Rough figures, taken from calculations and perturbed at random.

For the segregation energy from the bulk for Ga substituting for Ge in plane 5 (site 3, 1 Ge and 3 Si neighbors) at the a-Ti0.50(Si,Ge)0.50/Si0.5Ge0.5 interface, sample 13, the approximate r²SCAN (VASP, relaxed, k points: 6) value is about 0.00 eV.
For reference, the approximate hybrid DFT (HSE06) binding energy (positive if they attract) (between neutral defects) for a beryllium–oxygen defect pair (BeSi–OC) in 4H-silicon carbide (P6_3mc) is about 6.67 eV.
For the electron barrier from the lower sheet into the upper of the MoSSe/zirconium diselenide vdW heterojunction, approximate r²SCAN+rVV10 with HSE06 band edges yields 1.1 eV.
System: a sodium bifluoride (11-20)/barium oxide (100) stack; functional: approximate r²SCAN+rVV10 with HSE06 band edges; conduction offset (film less substrate): 0.53 eV.
Based on approximate hybrid DFT (HSE06), the binding energy (positive if they attract) (between neutral defects) for a hafnium–sulfur defect pair (HfSi–SO) in quartz (silica) (P3_221) is estimated at 0.11 eV.
Note on the arsenic dopant replacing germanium at site 2 of atomic plane 2 (coordinated by 4 Ge) at the interface between germanium and amorphous Ti0.50Ge0.50, sample 1: shift of the electron barrier with approximate HSE06+SOC is -0.2 eV.
Density functional theory with approximate DFT (r2SCAN) puts the lowest energy found relative to the nearest pair (charge 0, 4.61 Å apart) for Si on Ga's site next to Zn on Ga's site in InGaZnO4 (P2/m, an ordered alloy) at about 0.17 eV.
